According to ML-r²SCAN, Mg₄Pt₂Cu intermetallic in #187 has an interband ε2 (0.75 eV) of 55.

At the ML-r²SCAN level, strontium titanium iridium oxide (Sr₄Ti₃IrO₁₂) in #83 shows a vibrational free energy (100 K) of 57.2 meV/atom.

At the ML-r2SCAN+rVV10 level, the fcc cobalt(100)/tetragonal lead titanate (100) interface shows an interface dipole of 0.46 eV.

At the ML-r²SCAN level, terbium thulium rhenium oxide (Tb₆Tm₄Re₁₀O₃₅) in #227 shows a distance to the next conduction band of its spin of 0.04 eV.

According to ML-r²SCAN, lead platinum oxide (PbPtO₃) in #99 has a vibrational free energy (200 K) of 40.3 meV/atom.

According to ML-r²SCAN, LaYRu₂Sn₂ intermetallic in #8 has a density of 7.96 g/cm³.

At the ML-r2SCAN+rVV10 level, LaOF in P4/nmm shows a Debye temperature of the mean phonon frequency of 480 K.

According to ML-r2SCAN+rVV10, C16H8O10Y2 in I4122 has a distance to the next valence band of 0.001 eV.

According to ML-r²SCAN, GdPdIn intermetallic in #189 has an elastic constant (C11) of 128 GPa.

According to ML-r²SCAN, magnesium zirconium carbide (MgZr₂C₃) in #71 has a cohesive energy with spin-orbit coupling of 6.39 eV/atom.

At the ML-r²SCAN level, silver nickel silicide (AgNi₅Si₆) in #12 shows a unscreened plasma energy of free electrons of 4.40 eV.

At the ML-r²SCAN level, magnesium titanium beryllium nitride (MgTi₈BeN₄) in #63 shows a unscreened plasma energy of free electrons of 2.63 eV.